Machine-learning estimates, not calculations

GaAs, Na_Ga-Sn_Ga complex by ML-predicted HSE06 hybrid DFT (remark: shallow levels aren't counted) -> transition level below conduction band (0/-1) 1.26 eV
Si, Cu_i-O_i complex by estimated HSE06 hybrid DFT (remark: shallow levels aren't counted) -> transition level below conduction band (+1/0) 0.07 eV
m-HfO2, Sn_Hf-Mn_i complex by ML-predicted HSE06 hybrid DFT (remark: shallow levels aren't counted) -> transition level below conduction band (+2/+1) 2.95 eV
4H-SiC, Be_Si-F_Si complex by estimated HSE06 hybrid DFT (remark: shallow levels aren't counted) -> transition level below conduction band (0/-1) 1.67 eV
zircon-type HfSiO4, As_O-Ba_Hf complex by estimated HSE06 hybrid DFT (remark: shallow levels aren't counted) -> transition level below conduction band (-1/-2) 3.53 eV
Ge, Co_i-N_i complex by ML-predicted HSE06 hybrid DFT (remark: shallow levels aren't counted) -> transition level below conduction band (+1/0) 0.63 eV
anatase TiO2, N_O-F_i complex by ML-estimated HSE06 hybrid DFT (remark: shallow levels aren't counted) -> transition level below conduction band (+5/+4) 2.73 eV
AlN, Sr_Al-Y_Al complex by ML-estimated HSE06 hybrid DFT (remark: shallow levels aren't counted) -> transition level below conduction band (0/-1) 4.33 eV
2H-MoS2 (P63/mmc), N on S's site next to a vacancy of S by surrogate HSE06 hybrid DFT (remark: shallow levels aren't counted) -> transition level below conduction band (0/-1) 0.82 eV
rutile SnO2, As_O-Fe_i complex by ML-HSE06 hybrid DFT (remark: shallow levels aren't counted) -> transition level below conduction band (+7/+5) 2.46 eV
ZnSe, Fe_i-H_i complex by ML-HSE06 hybrid DFT (remark: shallow levels aren't counted) -> transition level below conduction band (+2/+1) 1.7 eV
zinc-blende SiGe, As_Ge-K_i complex, ordered arrangement of the alloy atoms by estimated HSE06 hybrid DFT (remark: shallow levels aren't counted) -> transition level below conduction band (+2/0) 0.25 eV
wurtzite GaN (P63mc), La on Ga's site next to interstitial F by estimated HSE06 hybrid DFT (remark: shallow levels aren't counted) -> transition level below conduction band (+1/0) 2.64 eV
sinoite (Si2N2O), Cl_O-C_i complex by ML-predicted HSE06 hybrid DFT (remark: shallow levels aren't counted) -> transition level below conduction band (-1/-3) 0.38 eV
cubic CaF2 (Fm-3m), Si_F-V_Ca complex by ML-HSE06 hybrid DFT (remark: shallow levels aren't counted) -> transition level below conduction band (+1/0) 4.4 eV
monoclinic HfZrO4 (Pc), C_O-P_Zr complex, ordered arrangement of the alloy atoms by surrogate HSE06 hybrid DFT (remark: shallow levels aren't counted) -> transition level below conduction band (+3/-1) 2.43 eV
β-Ga2O3 (C2/m), Cd on Ga's site next to interstitial Ga by surrogate HSE06 hybrid DFT (remark: shallow levels aren't counted) -> transition level below conduction band (+2/0) 0.08 eV
low quartz (SiO2), Y_Si-Zr_Si complex by ML-predicted HSE06 hybrid DFT (remark: shallow levels aren't counted) -> transition level below conduction band (0/-1) 5.35 eV
zinc-blende GaP (F-43m), C on Ga's site next to Te on P's site by estimated HSE06 hybrid DFT (remark: shallow levels aren't counted) -> transition level below conduction band (+1/0) 1.28 eV
cubic BN (F-43m), Ge_B-Hf_B complex by ML-HSE06 hybrid DFT (remark: shallow levels aren't counted) -> transition level below conduction band (0/-1) 0.35 eV
corundum (Al2O3), Te_O-Ti_Al complex by ML-HSE06 hybrid DFT (remark: shallow levels aren't counted) -> transition level below conduction band (+3/+2) 6.8 eV
beta-Si3N4, Mg_Si-Zr_Si complex by surrogate HSE06 hybrid DFT (remark: shallow levels aren't counted) -> transition level below conduction band (+1/0) 5.62 eV
hexagonal La2O3, As_O-Mn_i complex by ML-predicted HSE06 hybrid DFT (remark: shallow levels aren't counted) -> transition level below conduction band (+8/+6) 4.1 eV
rutile GeO2, C_O-V_O complex by surrogate HSE06 hybrid DFT (remark: shallow levels aren't counted) -> transition level below conduction band (+8/+6) 3.68 eV
2H-WSe2 (P6_3/mmc), Te_Se-O_i complex by ML-predicted HSE06 hybrid DFT (remark: shallow levels aren't counted) -> transition level below conduction band (0/-2) 0.21 eV
wurtzite BeO (P6_3mc), Sc_Be-Cu_i complex by ML-HSE06 hybrid DFT (remark: shallow levels aren't counted) -> transition level below conduction band (+2/0) 3.59 eV
InP, Cl_P-Ni_i complex by surrogate HSE06 hybrid DFT (remark: shallow levels aren't counted) -> transition level below conduction band (+2/+1) 0.33 eV